Estimated by a model fitted to DFT

TaB2 (10-11) [P6/mmm] with a Ba3SnO (110) [Pm-3m] overlayer by surrogate r²SCAN+rVV10 → work of separation 1.13 J/m²
AlB2 (0001) [P6/mmm] with a Cu (100) [Fm-3m] overlayer by surrogate r²SCAN+rVV10 → work of separation 3.48 J/m²
Ru (0001) in contact with HfSi (210) (FeB type) by surrogate r²SCAN+rVV10 (remark: this method has passed no lab check, and failed one on pairs that react) → work of separation 4.24 J/m²
AuSn (0001) [P63/mmc] with a Co2MnSn (111) [Fm-3m] overlayer by surrogate r²SCAN+rVV10 → work of separation 3.49 J/m²
Pr2O2Se (01-11) [P-3m1] with a Ti2InN (0001) [P63/mmc] overlayer by surrogate r²SCAN+rVV10 (remark: this method failed a lab check: work of separation) → work of separation 2.12 J/m²
Te2O5 (001) [P21] with a ZnS (110) [F-43m] overlayer by surrogate r²SCAN+rVV10 → work of separation 0.81 J/m²
Ti (0001) [P63/mmc] with a Fe4N (100) [Pm-3m] overlayer by surrogate r²SCAN+rVV10 → work of separation 4.74 J/m²
LuIr2 (110) [Fd-3m] with a V2B3 (010) [Cmcm] overlayer by surrogate r²SCAN+rVV10 → work of separation 5.04 J/m²
RuAl (110) in contact with NiGe (210) (MnP type) by surrogate r²SCAN+rVV10 (remark: this method has passed no lab check, and failed one on pairs that react) → work of separation 3.2 J/m²
AlInP2 (100) [P-4m2] [zincblende (110)] with a Pt (110) [Fm-3m] overlayer by surrogate r²SCAN+rVV10 (remark: this method failed a lab check: work of separation) → work of separation 3.31 J/m²
HfZrO4 (001) [P21] [ferroelectric hafnia (100)] with a Mo3Si (100) [Pm-3n] overlayer by surrogate r²SCAN+rVV10 (remark: this method failed a lab check: work of separation) → work of separation 2.07 J/m²
BiSe2 (100) [C2/m] with a NbN (10-12) [P-6m2] overlayer by surrogate r²SCAN+rVV10 (remark: this method failed a lab check: work of separation) → work of separation 3.32 J/m²
SrSb2O6 (11-20) [P-31m] with a Co (100) [Fm-3m] overlayer by surrogate r²SCAN+rVV10 (remark: this method failed a lab check: work of separation) → work of separation 2.33 J/m²
GaSb (100) [F-43m] with a CuTe (001) [Pmmn] overlayer by surrogate r²SCAN+rVV10 (remark: this method failed a lab check: work of separation) → work of separation 0.28 J/m²
Na2O (110) [Fm-3m] with a MgF2 (110) [P42/mnm] overlayer by surrogate r²SCAN+rVV10 → work of separation 0.64 J/m²
MnO2 (100) [P42/mnm] with an AgScO2 (01-12) [R-3m] overlayer by surrogate r²SCAN+rVV10 → work of separation 1.15 J/m²